ML-HSE06 + SOC gives In0.5Al0.5As/Cd0.0625Mg0.9375S0.8125Te0.1875 on InP(001) (remark: this method failed a lab check) a barrier height for holes going from In<sub>0.5</sub>Al<sub>0.5</sub>As to Cd<sub>0.0625</sub>Mg<sub>0.9375</sub>S<sub>0.8125</sub>Te<sub>0.1875</sub> of 1.15 eV. ML-HSE06 + SOC predicts that the Si<sub>1−x</sub>Sn<sub>x</sub> (x = 0.0625)/Ge heterojunction grown on Si<sub>0.25</sub>Ge<sub>0.75</sub>(001) (remark: this method failed a lab check) has a barrier height for holes going from Si<sub>0.9375</sub>Sn<sub>0.0625</sub> to Ge of -0.58 eV. ML-HSE06 + SOC predicts that the In<sub>0.125</sub>Al<sub>0.375</sub>Ga<sub>0.5</sub>N/Al<sub>x</sub>Ga<sub>1−x</sub>N (x = 0.5625) heterojunction grown on GaN(0001) (remark: this method failed a lab check) has a barrier height for holes going from In<sub>0.125</sub>Al<sub>0.375</sub>Ga<sub>0.5</sub>N to Al<sub>0.5625</sub>Ga<sub>0.4375</sub>N of 0.24 eV. ML-HSE06 + SOC gives Al0.6875Ga0.3125N/In0.25Al0.75N on AlN(0001) (remark: this method failed a lab check) a barrier height for holes going from Al<sub>0.6875</sub>Ga<sub>0.3125</sub>N to In<sub>0.25</sub>Al<sub>0.75</sub>N of -0.48 eV. ML-HSE06 + SOC gives the GaAs<sub>1−x</sub>P<sub>x</sub> (x = 0.5625)/In<sub>x</sub>Al<sub>1−x</sub>P (x = 0.75) heterojunction grown on GaAs(001) (remark: this method failed a lab check) a barrier height for holes going from GaAs<sub>0.4375</sub>P<sub>0.5625</sub> to In<sub>0.75</sub>Al<sub>0.25</sub>P of 0.34 eV. ML-HSE06 + SOC predicts that the In<sub>x</sub>Ga<sub>1−x</sub>N (x = 0.0625)/Mg<sub>0.3125</sub>Cd<sub>0.1875</sub>Zn<sub>0.5</sub>O heterojunction grown on GaN(0001) (remark: this method failed a lab check) has a barrier height for holes going from In<sub>0.0625</sub>Ga<sub>0.9375</sub>N to Mg<sub>0.3125</sub>Cd<sub>0.1875</sub>Zn<sub>0.5</sub>O of 0.20 eV. ML-HSE06 + SOC gives the In<sub>x</sub>Ga<sub>1−x</sub>As (x = 0.875)/Al<sub>x</sub>Ga<sub>1−x</sub>Sb (x = 0.875) heterojunction grown on InAs(001) (remark: this method failed a lab check) a barrier height for holes going from In<sub>0.875</sub>Ga<sub>0.125</sub>As to Al<sub>0.875</sub>Ga<sub>0.125</sub>Sb of -0.25 eV. ML-HSE06 + SOC gives the Si<sub>1−x</sub>Ge<sub>x</sub> (x = 0.78125)/Si<sub>1−x</sub>Ge<sub>x</sub> (x = 0.59375) heterojunction grown on Si(110) (remark: this method failed a lab check) a barrier height for holes going from Si<sub>0.21875</sub>Ge<sub>0.78125</sub> to Si<sub>0.40625</sub>Ge<sub>0.59375</sub> of 0.20 eV. ML-HSE06 + SOC gives Cd0.0625Mg0.9375Te/Zn0.375Cd0.625Te on Hg0.4375Mg0.5625Te(110) (remark: this method failed a lab check) a barrier height for holes going from Cd<sub>0.0625</sub>Mg<sub>0.9375</sub>Te to Zn<sub>0.375</sub>Cd<sub>0.625</sub>Te of -0.72 eV. ML-HSE06 + SOC gives the MgS<sub>1−x</sub>Te<sub>x</sub> (x = 0.4375)/In<sub>x</sub>Ga<sub>1−x</sub>As (x = 0.625) heterojunction grown on In<sub>0.3125</sub>Al<sub>0.6875</sub>As(001) (remark: this method failed a lab check) a barrier height for holes going from MgS<sub>0.5625</sub>Te<sub>0.4375</sub> to In<sub>0.625</sub>Ga<sub>0.375</sub>As of -0.88 eV. ML-HSE06 + SOC gives the In<sub>x</sub>Ga<sub>1−x</sub>P (x = 0.625)/AlAs heterojunction grown on GaAs(110) (remark: this method failed a lab check) a barrier height for holes going from In<sub>0.625</sub>Ga<sub>0.375</sub>P to AlAs of 0.16 eV. ML-HSE06 + SOC gives the Si<sub>1−x</sub>Ge<sub>x</sub> (x = 0.75)/In<sub>0.875</sub>Ga<sub>0.125</sub>As<sub>0.6875</sub>P<sub>0.3125</sub> heterojunction grown on Si(001) (remark: this method failed a lab check) a barrier height for holes going from Si<sub>0.25</sub>Ge<sub>0.75</sub> to In<sub>0.875</sub>Ga<sub>0.125</sub>As<sub>0.6875</sub>P<sub>0.3125</sub> of 0.16 eV.